crystal, space group, functional, static dielectric constant κ
Mg₂HfZrO₆, P2₁/c, ML-DFT-r2SCAN, 33
BaMgZnS3, Cmcm, ML-DFT-r2SCAN, 15
Mg₃(PO₄)F₃, P1, ML-DFT-r2SCAN, 5.9
Ra₃MoSe₆, P2₁/c, ML-DFT-r2SCAN, 27
Pr(N2H5)2(TeO4)2, P-1, ML-r2SCAN+U+rVV10 and HSE06, 8
MgFeNaF6, C2, ML-r2SCAN+U and HSE06, 6.1
Rb₂Au₂InS₄, P1̄, ML-r2SCAN and r2SCAN+rVV10, 9
C₈H₁₃NO₃S, P1̄, ML-r2SCAN and r2SCAN+rVV10, 3.7
Tl₄(PO₃)₂·3H₂O, C2/c, ML-r2SCAN and r2SCAN+rVV10, 16
Ba12Hf6Pt5TiO36, P-3m1, ML-DFT-r2SCAN, 25
ZnCrO3F·2H2O, P-1, ML-r2SCAN and r2SCAN+rVV10, 7
CsCu2F5, P21/c, ML-DFT-r2SCAN, 7
RaLu₂O₄, Pnma, ML-r2SCANh, 18
CoMoO3(SeO3)·H2O, P-1, ML-r2SCAN+U and HSE06, 9
LiMgAlF6, P312, ML-r2SCAN and HSE06, 5.8
Ta₂MnNbV₂O₁₂, I4₁/acd, ML-DFT-r2SCAN, 38